Please note that all values here are machine-learned estimates of the indicated method's results, not actual calculations or measurements. Some random noise has been added.

The surrogate r2SCAN+rVV10 relaxed separation work for Cu(111) on LiTaO$_{3}$(10$\bar{1}$0) (lithium niobate structure) with boron at 0.38 monolayer coverage trapped beneath the film (remark: this method failed a lab check: a work of adhesion's change between two substrates) is 1.6 J m-2.
The interstitial-to-cluster binding energy that surrogate HSE06 hybrid DFT assigns to an interstitial molybdenum atom added to a vacancy decorated with three B on adjacent substitutional sites in diamond-cubic Ge (remark: all defects neutral) is 4.2 eV.
For the Ni_Ge–Oᵢ pair in zinc-blende Si₀.₅Ge₀.₅ (F4̄3m, #216, ordered arrangement of the alloy atoms), the binding energy (positive if they attract) (between neutral defects) at the surrogate HSE06 hybrid DFT level of theory is 0.2 eV.
The surrogate HSE06 hybrid DFT functional places the pairing energy (neutral defects, energy cost of separating the pair) for a complex of substitutional chromium on the indium site and substitutional cadmium on the indium site (CrIn–CdIn) in CuAu-type InGaAs2 (ordered alloy structure) at 0.3 eV.
With exchange and correlation described by surrogate r2SCAN+rVV10, the work of separation (relaxed, with the impurity staying on whichever surface gives the lower energy) for Rh(001) in contact with ZrO$_{2}$(100) (polar orthorhombic hafnia structure) across an interface containing 6.8e14 atoms/cm² of fluorine (remark: this method failed a lab check: a work of adhesion's change between two substrates) is 2.4 J m-2.
Surrogate HSE06 hybrid DFT | a Pt-for-Ge substitution complexed with a S interstitial (Pt$_{\mathrm{Ge}}$–S$_{\mathrm{i}}$) in zinc-blende Si$_{0.5}$Ge$_{0.5}$ (ordered mixed crystal) | association energy for neutral pair from neutral constituents (positive = bound) | 0.1 eV
[surrogate r2SCAN meta-GGA] The work of separation after relaxation for Au(001) bonded to In$_{2}$O$_{3}$(110) (bixbyite structure) with boron at 2.8 atoms per nm² in between (remark: not checked against measurements) is 0.52 J m-2.
